compound	symmetry	method	remark	result
a-Ge$_{10}$Sb$_{21}$Te$_{28}$Se$_{41}$ (at.%)	-	ML-r²SCAN+D3	a learned potential made the glass	formation energy -0.09 eV per atom
NbOsSe$_{4}$ bilayer	-	ML-r²SCAN+rVV10	this method failed a lab check	reversible work of separation per unit interface area 0.366 J/m2
Cs7Pu7MoO23	Pm	ML-r2SCAN meta-GGA	-	effective mass of electrons 5.8 m0
KAg$_{3}$GeRhF$_{9}$	P$\bar{1}$	ML-r2SCAN meta-GGA	-	static relative permittivity 8.4